{"formula": "amorphous silicon aluminum yttrium oxynitride (Si₀.₅Al₀.₄₃Y₀.₀₇O₁.₅₇₂N₀.₁₁₈)", "xc": "ML-r2SCAN", "remark": "a learned potential made the glass", "formation energy [eV/atom]": -2.90}
{"formula": "amorphous Y40Si35Al25 oxide", "xc": "ML-r2SCAN", "remark": "a learned potential made the glass", "formation energy [eV/atom]": -3.34}
{"formula": "a-Si₀.₉₆Y₀.₀₄O₁.₉₈", "xc": "ML-r2SCAN", "remark": "a learned potential made the glass", "formation energy [eV/atom]": -2.95}
{"formula": "a-Mg₀.₅₄Si₀.₄₆O₁.₄₆", "xc": "ML-r2SCAN", "remark": "a learned potential made the glass", "formation energy [eV/atom]": -2.93}
{"formula": "a-Ge₀.₉Mg₀.₁O₁.₉", "xc": "ML-r2SCAN", "remark": "a learned potential made the glass", "formation energy [eV/atom]": -2.16}
{"formula": "a-S₀.₈₃Si₀.₁₁As₀.₀₆", "xc": "ML-r2SCAN+D3", "remark": "a learned potential made the glass", "formation energy [eV/atom]": -0.18}
{"formula": "a-Ca₀.₇Si₀.₁₆Al₀.₁₄O₁.₂₃", "xc": "ML-r2SCAN", "remark": "a learned potential made the glass", "formation energy [eV/atom]": -3.17}
{"formula": "a-Se₀.₄₃As₀.₃₃Te₀.₁₃Ga₀.₁₁", "xc": "ML-r2SCAN+D3", "remark": "a learned potential made the glass", "formation energy [eV/atom]": -0.13}
{"formula": "amorphous Sc35Si32Ta22Al11 oxide", "xc": "ML-r2SCAN", "remark": "a learned potential made the glass", "formation energy [eV/atom]": -3.18}
{"formula": "amorphous aluminum silicon oxynitride (Al₀.₆Si₀.₄O₀.₈₆₈N₀.₅₅₅)", "xc": "ML-r2SCAN", "remark": "a learned potential made the glass", "formation energy [eV/atom]": -2.24}
{"formula": "amorphous Sb75Ti25 oxynitride with 34% N", "xc": "ML-r2SCAN", "remark": "a learned potential made the glass", "formation energy [eV/atom]": -1.42}
{"formula": "a-Si₀.₅₅Ge₀.₃₂Sb₀.₁₃", "xc": "ML-r2SCAN+D3", "remark": "a learned potential made the glass", "formation energy [eV/atom]": -0.24}
{"formula": "amorphous Mg55Si39Ti6 oxide", "xc": "ML-r2SCAN", "remark": "a learned potential made the glass", "formation energy [eV/atom]": -2.95}
{"formula": "amorphous Ni97Al3 oxide", "xc": "ML-r2SCAN", "remark": "a learned potential made the glass", "formation energy [eV/atom]": -1.79}
{"formula": "a-Si₀.₅₄La₀.₄₆O₁.₇₇", "xc": "ML-r2SCAN", "remark": "a learned potential made the glass", "formation energy [eV/atom]": -3.34}
{"formula": "amorphous silicon titanium magnesium oxynitride (Si₀.₈₉Ti₀.₀₆Mg₀.₀₅O₀.₉₉₅N₀.₆₃₆)", "xc": "ML-r2SCAN", "remark": "a learned potential made the glass", "formation energy [eV/atom]": -2.11}
{"formula": "a-Ga₀.₄₇Ta₀.₂₈Al₀.₂₅O₁.₇₈", "xc": "ML-r2SCAN", "remark": "a learned potential made the glass", "formation energy [eV/atom]": -2.70}
{"formula": "a-Te₀.₆₇Se₀.₁₉Ga₀.₁Si₀.₀₄", "xc": "ML-r2SCAN+D3", "remark": "a learned potential made the glass", "formation energy [eV/atom]": -0.06}
{"formula": "amorphous Si82Y12Ti6 oxide", "xc": "ML-r2SCAN", "remark": "a learned potential made the glass", "formation energy [eV/atom]": -3.03}
{"formula": "a-Se₀.₆₁As₀.₂₁Ga₀.₁Ge₀.₀₈", "xc": "ML-r2SCAN+D3", "remark": "a learned potential made the glass", "formation energy [eV/atom]": -0.19}
{"formula": "amorphous silicon tantalum yttrium oxynitride (Si₀.₄Ta₀.₃₃Y₀.₂₇O₁.₀₁₅N₀.₆₇₇)", "xc": "ML-r2SCAN", "remark": "a learned potential made the glass", "formation energy [eV/atom]": -2.35}
{"formula": "a-Si₀.₇₉Ta₀.₂₁O₂.₁", "xc": "ML-r2SCAN", "remark": "a learned potential made the glass", "formation energy [eV/atom]": -2.93}
{"formula": "amorphous silicon yttrium tantalum oxynitride (Si₀.₃₉Y₀.₃₃Ta₀.₂₈O₁.₁₅₈N₀.₅₄₅)", "xc": "ML-r2SCAN", "remark": "a learned potential made the glass", "formation energy [eV/atom]": -2.56}
{"formula": "a-Se₀.₇S₀.₁₂Si₀.₁₁Ga₀.₀₇", "xc": "ML-r2SCAN+D3", "remark": "a learned potential made the glass", "formation energy [eV/atom]": -0.19}
{"formula": "amorphous Se58Y42 oxynitride with 23% N", "xc": "ML-r2SCAN", "remark": "a learned potential made the glass", "formation energy [eV/atom]": -2.11}
{"formula": "a-Si₀.₆₂La₀.₂₅Al₀.₁₃O₁.₈₁", "xc": "ML-r2SCAN", "remark": "a learned potential made the glass", "formation energy [eV/atom]": -3.16}
{"formula": "amorphous silicon scandium oxynitride (Si₀.₉₃Sc₀.₀₇O₁.₃₈₁N₀.₃₈₉)", "xc": "ML-r2SCAN", "remark": "a learned potential made the glass", "formation energy [eV/atom]": -2.47}
{"formula": "a-Ge₀.₅₄Y₀.₄₆O₁.₇₇", "xc": "ML-r2SCAN", "remark": "a learned potential made the glass", "formation energy [eV/atom]": -2.83}
{"formula": "a-Si₀.₈₂Al₀.₁₅Mg₀.₀₃O₁.₉", "xc": "ML-r2SCAN", "remark": "a learned potential made the glass", "formation energy [eV/atom]": -2.93}
{"formula": "a-Mg₀.₄₆Al₀.₃₈Ta₀.₁₆O₁.₄₃", "xc": "ML-r2SCAN", "remark": "a learned potential made the glass", "formation energy [eV/atom]": -2.99}
{"formula": "a-Se₀.₈₂Ge₀.₁₈", "xc": "ML-r2SCAN+D3", "remark": "a learned potential made the glass", "formation energy [eV/atom]": -0.07}
{"formula": "amorphous Ga39Sb11Se32Te18", "xc": "ML-r2SCAN+D3", "remark": "a learned potential made the glass", "formation energy [eV/atom]": -0.40}